{"compound": "a-Si0.6Hf0.4O1.71N0.19/GaN heterojunction", "method": "ML-r²SCAN with hybrid band edges", "remark": "a learned potential made the glass; this method failed a lab check", "electron barrier [eV]": 2.9}
{"compound": "a-Ta2Ti2O9/Si heterojunction", "method": "ML-r²SCAN with hybrid band edges", "remark": "a learned potential made the glass; this method failed a lab check", "electron barrier [eV]": 0.3}
{"compound": "a-Zn0.7Y0.3O1.15/GaN heterojunction", "method": "ML-r²SCAN with hybrid band edges", "remark": "a learned potential made the glass; this method failed a lab check", "electron barrier [eV]": -0.1}
{"compound": "a-Ca2La2O5/GaAs heterojunction", "method": "ML-r²SCAN with hybrid band edges", "remark": "a learned potential made the glass; this method failed a lab check", "electron barrier [eV]": 1.7}
{"compound": "a-Sm0.7Ba0.3O1.16N0.13/4H-SiC heterojunction", "method": "ML-r²SCAN with hybrid band edges", "remark": "a learned potential made the glass; this method failed a lab check; 4f levels left out", "electron barrier [eV]": -0.3}
{"compound": "a-Al0.6Si0.4O1.7/GaSb heterojunction", "method": "ML-r²SCAN with hybrid band edges", "remark": "a learned potential made the glass; this method failed a lab check", "electron barrier [eV]": 3.1}
{"compound": "a-Al0.9Ta0.1O1.6/InAs heterojunction", "method": "ML-r²SCAN with hybrid band edges", "remark": "a learned potential made the glass; this method failed a lab check", "electron barrier [eV]": 3.7}
{"compound": "a-Ti0.8B0.2O1.63N0.18/4H-SiC heterojunction", "method": "ML-r²SCAN with hybrid band edges", "remark": "a learned potential made the glass; this method failed a lab check", "electron barrier [eV]": -0.4}
{"compound": "a-La0.8Si0.2O1.5/SiGe heterojunction", "method": "ML-r²SCAN with hybrid band edges", "remark": "a learned potential made the glass; this method failed a lab check", "electron barrier [eV]": 2.5}
{"compound": "a-Sc0.7Al0.3O1.5/GaN heterojunction", "method": "ML-r²SCAN with hybrid band edges", "remark": "a learned potential made the glass; this method failed a lab check", "electron barrier [eV]": 2.0}
{"compound": "a-Ta0.6Al0.4O2.1/SiGe heterojunction", "method": "ML-r²SCAN with hybrid band edges", "remark": "a learned potential made the glass; this method failed a lab check", "electron barrier [eV]": 1.3}
{"compound": "amorphous Si0.7Al0.3O1.85 on GaAs", "method": "ML-r²SCAN with hybrid band edges", "remark": "a learned potential made the glass; this method failed a lab check", "electron barrier [eV]": 3.7}
{"compound": "a-Sn0.8Sc0.2O1.9/1L MoS2 heterojunction", "method": "ML-r²SCAN with hybrid band edges", "remark": "a learned potential made the glass; this method failed a lab check", "electron barrier [eV]": -0.8}
{"compound": "a-Hf0.8Ho0.2O1.9/4H-SiC heterojunction", "method": "ML-r²SCAN with hybrid band edges", "remark": "a learned potential made the glass; this method failed a lab check; 4f levels left out", "electron barrier [eV]": 0.7}
{"compound": "a-Si0.8La0.2O1.16N0.5/InP heterojunction", "method": "ML-r²SCAN with hybrid band edges", "remark": "a learned potential made the glass; this method failed a lab check", "electron barrier [eV]": 3.4}
{"compound": "a-B0.8Sr0.2O1.02N0.25/Ga2AsP heterojunction", "method": "ML-r²SCAN with hybrid band edges", "remark": "a learned potential made the glass; this method failed a lab check", "electron barrier [eV]": 2.7}
{"compound": "a-Pr0.9Ta0.1O1.6/GaN heterojunction", "method": "ML-r²SCAN with hybrid band edges", "remark": "a learned potential made the glass; this method failed a lab check; 4f levels left out", "electron barrier [eV]": 1.6}
{"compound": "a-Tb0.7Mg0.3O1.35/GaN heterojunction", "method": "ML-r²SCAN with hybrid band edges", "remark": "a learned potential made the glass; this method failed a lab check; 4f levels left out", "electron barrier [eV]": 1.2}
{"compound": "a-Zr0.9Sr0.1O1.9/1L MoS2 heterojunction", "method": "ML-r²SCAN with hybrid band edges", "remark": "a learned potential made the glass; this method failed a lab check", "electron barrier [eV]": 2.3}
{"compound": "a-Er0.6Ho0.4O1.5/GaN heterojunction", "method": "ML-r²SCAN with hybrid band edges", "remark": "a learned potential made the glass; this method failed a lab check; 4f levels left out", "electron barrier [eV]": 1.3}
{"compound": "a-Si0.6La0.4O1.8/Ge heterojunction", "method": "ML-r²SCAN with hybrid band edges", "remark": "a learned potential made the glass; this method failed a lab check", "electron barrier [eV]": 3.7}
{"compound": "a-SiCaO4/GaN heterojunction", "method": "ML-r²SCAN with hybrid band edges", "remark": "a learned potential made the glass; this method failed a lab check", "electron barrier [eV]": 3.0}
{"compound": "amorphous B0.8Si0.2O1.6 on 4H-SiC", "method": "ML-r²SCAN with hybrid band edges", "remark": "a learned potential made the glass; this method failed a lab check", "electron barrier [eV]": 3.7}
{"compound": "amorphous Sc0.8Y0.2O1.5 on Ge", "method": "ML-r²SCAN with hybrid band edges", "remark": "a learned potential made the glass; this method failed a lab check", "electron barrier [eV]": 2.7}